InAl₃N₄ in Pm, No. 6, In_Al defect, in the growth that favours it most by ML-r2SCAN with HSE06 band edges (remark: further charges may be stable) → formation energy (EF = Eg/2) 0.54 eV